amorphous Ga28Si22S35Te15 / ML-r²SCAN+D3 (remark: a learned potential made the glass) / formation energy -0.4 eV/atom
amorphous 73.1SiO$_2$·19.8Al$_2$O$_3$·7.2TiO$_2$ / ML-r2SCAN (remark: a learned potential made the glass) / formation energy -3.0 eV/atom
amorphous Si88Y12 oxynitride with 12% N / ML-r2SCAN (remark: a learned potential made the glass) / formation energy -2.7 eV/atom
amorphous Ge19Si9Te62Se10 / ML-r²SCAN+D3 (remark: a learned potential made the glass) / formation energy 0.0 eV/atom
amorphous Ga$_4$Ge$_{19}$Si$_{13}$Te$_{64}$ / ML-r²SCAN+D3 (remark: a learned potential made the glass) / formation energy 0.0 eV/atom
amorphous 41MgO·38.6GeO$_2$·15.1Ta$_2$O$_5$·5.4Al$_2$O$_3$ / ML-r2SCAN (remark: a learned potential made the glass) / formation energy -2.7 eV/atom
amorphous Si$_{40}$Sb$_{13}$Te$_{25}$Se$_7$S$_{15}$ / ML-r²SCAN+D3 (remark: a learned potential made the glass) / formation energy -0.1 eV/atom
amorphous Ta54As46 oxynitride with 25% N / ML-r2SCAN (remark: a learned potential made the glass) / formation energy -2.0 eV/atom
amorphous Si$_{0.79}$Al$_{0.21}$O$_{1.474}$N$_{0.281}$ / ML-r2SCAN (remark: a learned potential made the glass) / formation energy -2.6 eV/atom
amorphous Ge$_{30}$Si$_9$Te$_{51}$S$_{10}$ / ML-r²SCAN+D3 (remark: a learned potential made the glass) / formation energy 0.0 eV/atom
amorphous 40.5Sc$_2$O$_3$·31.9Al$_2$O$_3$·27.6SiO$_2$ / ML-r2SCAN (remark: a learned potential made the glass) / formation energy -3.3 eV/atom
amorphous 63.2Y$_2$O$_3$·29.1TeO$_2$·7.7La$_2$O$_3$ / ML-r2SCAN (remark: a learned potential made the glass) / formation energy -3.2 eV/atom